Compound; Symmetry; Method; N(EF) with SOC [per eV per atom]
Au2Os9Tc12Al3Ca2; P-6m2; ML-r2SCAN; 0.70